compound, symmetry, method, electronic polarizability [Å³ per formula unit]
Al2Bi4S9, "Cm, monoclinic", ML-hybrid DFT (HSE06), 67
As2SeS6, "R3, rhombohedral", ML-hybrid DFT (HSE06), 35
Mn(AsO4)F, "P-1, triclinic", ML-hybrid DFT (HSE06), 11
InOF, "P4/nmm, tetragonal", ML-hybrid DFT (HSE06), 3.9
Cs2RbC6N9, "P63/m, hexagonal", ML-DFT (r2SCAN), 27
Ba3Na4P5, P-62m, ML-r2SCAN and r2SCAN+rVV10, 50
Ca6Sn2PF, Fm-3m, ML-DFT (r2SCAN), 50
YBi2O4Cl, "P4/mmm, tetragonal", ML-hybrid DFT (HSE06), 18
CaFe2O4-type SrSc2O4, -, ML-DFT (r2SCAN), 11
Ca12Al14O33, "P1, triclinic", ML-DFT (r2SCAN), 63
CaNiVO(PO4)2, "Pnma, orthorhombic", ML-r2SCAN+U and HSE06, 16
Zr2Pt2AlSb, "I-42d, tetragonal", ML-DFT (r2SCAN), 25